Estimates for ideal, clean interfaces

| crystal | functional | remark | work of separation [J/m²] |
|---|---|---|---|
| PrB<sub>6</sub> (111) [Pm-3m]/Pt<sub>2</sub>B (10-10) [P6<sub>3</sub>/mmc] interface | ML-r2SCAN+rVV10 | - | 2.53 |
| TiO<sub>2</sub> (101) [P4<sub>2</sub>/mnm]/Cu<sub>2</sub>CdSiSe<sub>4</sub> (110) [Pmn2<sub>1</sub>] interface | ML-r2SCAN+rVV10 | - | 0.31 |
| Co(0001) on SrMoO4(112) (scheelite structure) | ML-r2SCAN+rVV10 | this method failed a lab check: a work of adhesion's change between two substrates | 0.8 |
| Cmcm TaB(010) on Pm-3m SrTiO3(110) | ML-r2SCAN+rVV10 | this method failed a lab check: work of separation | 2.85 |
| F-43m GaSb(110) on I-42d AgInSe2(101) | ML-r2SCAN+rVV10 | - | 0.66 |
| PtTe<sub>2</sub> (0001) [P-3m1]/Ag<sub>2</sub>F (01-11) [P-3m1] interface | ML-r2SCAN+rVV10 | - | 0.84 |
| ZnCN<sub>2</sub> (110) [I-42d]/ZrO<sub>2</sub> (101) [P4<sub>2</sub>/nmc] interface | ML-r2SCAN+rVV10 | - | 0.97 |
| I-42m Cu2ZnSiTe4(110) on I-42d AgAlSe2(101) | ML-r2SCAN+rVV10 | - | 0.54 |